Every entry in this file is a machine-learned estimate of what the listed functional would return, not a calculated or measured result. Some random noise has been added.

The estimated DFT-r2SCAN data give the interface segregation energy (referenced to the dopant inside the semiconductor, negative if the best interface site attracts it) for a single sodium interstitial at the boundary between Si (001) and a film of CaGe (CrB type) (remark: an idealized interface) as about -1.1 eV.
Going by estimated r2SCAN+rVV10, the work of separation for the Na (110)/N-terminated TaN (11-21) (ε-TaN type) junction incorporating 1.25 ML of boron (remark: this method has passed no lab check, and failed one on pairs that react) should be about 1.70 J m-2.
We consider YRh on Si (001) with a single nitrogen atom replacing Si at the interface (remark: an idealized interface), for which the estimated DFT-r2SCAN segregation energy (negative when the best interface site is more stable than a site inside the semiconductor) is about -2.3 eV.
In the case of the Na_i defect at the buried interface of Zr0.9Al0.1O1.95-covered Si (001) (remark: an idealized interface; a learned potential made the glass), the best-site segregation energy (interface minus semiconductor interior) from estimated DFT-r2SCAN is about -3.2 eV.
Using estimated DFT-r2SCAN, we find that the bulk-to-interface transfer energy (dopant energy at the best interface site minus that in the semiconductor) for antimony on the Si sublattice where Zr3Au (relaxed from COD 1510331) meets Si (110) (remark: an idealized interface) is -1.4 eV.
Method: estimated DFT-r2SCAN; property: segregation energy (best interface site versus semiconductor bulk, negative values favour pile-up); structure: carbon at a site normally held by Ge at the buried interface of Sr-covered Ge (001) (remark: an idealized interface); value: about -0.1 eV.
